{"formula": "TiY2O5", "sg": "Pnma, #62", "case": "iodine substituting for oxygen", "xc": "ML-r2SCAN with HSE06 band edges", "remark": "further charges may be stable", "(+1/0) defect level above the top of the valence band [eV]": 4.19}
{"formula": "MgGeO3", "sg": "Cmcm", "case": "Cl on O's site", "xc": "ML-r2SCAN with HSE06 band edges", "remark": "further charges may be stable", "(+1/0) defect level above the top of the valence band [eV]": 4.65}
{"formula": "PbK8O6", "sg": "R-3, #148", "case": "fluorine substituting for oxygen", "xc": "ML-r2SCAN with HSE06 band edges", "remark": "further charges may be stable", "(+1/0) defect level above the top of the valence band [eV]": 2.29}
{"formula": "CdGeN2", "sg": "Pna21", "case": "In on Cd's site", "xc": "ML-r2SCAN with HSE06 band edges", "remark": "further charges may be stable", "(+1/0) defect level above the top of the valence band [eV]": 2.22}
{"formula": "ordered Ga0.5Al0.5Sb", "sg": "P-4m2, #115", "case": "native aluminum interstitial", "xc": "ML-hybrid DFT (HSE06)", "remark": "further charges may be stable", "(+1/0) defect level above the top of the valence band [eV]": 1.12}
{"formula": "ZnBaO2", "sg": "Pnma, #62", "case": "oxygen vacancy", "xc": "ML-r2SCAN with HSE06 band edges", "remark": "further charges may be stable", "(+1/0) defect level above the top of the valence band [eV]": 2.48}
{"formula": "Al11AgO17", "sg": "Ama2, #40", "case": "antisite oxygen on the aluminum sublattice", "xc": "ML-r2SCAN with HSE06 band edges", "remark": "further charges may be stable", "(+1/0) defect level above the top of the valence band [eV]": 0.87}
{"formula": "LiBaAs", "sg": "P-6m2", "case": "Cr on Li's site", "xc": "ML-r2SCAN+rVV10 with HSE06 band edges", "remark": "further charges may be stable", "(+1/0) defect level above the top of the valence band [eV]": 0.65}
{"formula": "CdSiAsP", "sg": "Cc, #9", "case": "zirconium substituting for silicon", "xc": "ML-hybrid DFT (HSE06)", "remark": "further charges may be stable", "(+1/0) defect level above the top of the valence band [eV]": 0.01}
{"formula": "Mg3N2", "sg": "Ia-3", "case": "Al on Mg's site", "xc": "ML-r2SCAN with HSE06 band edges", "remark": "further charges may be stable", "(+1/0) defect level above the top of the valence band [eV]": 2.69}
{"formula": "MgO", "case": "titanium substituting for magnesium", "xc": "ML-DFT (r2SCAN)", "remark": "further charges may be stable", "(+1/0) defect level above the top of the valence band [eV]": 4.78}
{"formula": "Ga7HgTeAs5Se3", "sg": "R3m", "case": "As vacancy", "xc": "ML-DD-RSH-CAM", "remark": "further charges may be stable", "(+1/0) defect level above the top of the valence band [eV]": 0.55}